Machine-learning estimates, not calculations

We ran ML-estimated hybrid DFT (HSE06) on In on Hf's site next to interstitial Ni in monoclinic HfO2 (P21/c) and found that its pairing energy for neutral defects (positive if bound) is 3.32 eV.
We ran surrogate DFT (r2SCAN) on vacancy-mediated Sn diffusion on the C sublattice in 4H-SiC (P6_3mc) (-2 charge state) and found that its migration barrier is 4.58 eV.